Rough figures, taken from calculations and perturbed at random

{"formula": "m-HfO2", "case": "Mg_Hf substitution paired with substitutional Y on the Hf sublattice", "xc": "approximate HSE06", "remark": "the host may rearrange around Mg_Hf(+1)", "binding energy (positive if they attract) (Mg_Hf(+1) + Y_Hf(-1) → Mg_Hf–Y_Hf(0)) [eV]": 1.04}